Estimates, from a fitted model

The ML-estimated Debye temperature exhibited by MnSr0.69Ba0.31NiO4 is 429 K.

The ML-estimated Debye temperature exhibited by MgSb is 257 K.

The ML-estimated Debye temperature exhibited by Ni0.85V2S0.25Se3.75 is 292 K.

The ML-estimated Debye temperature exhibited by lanthanum monoxide is 338 K.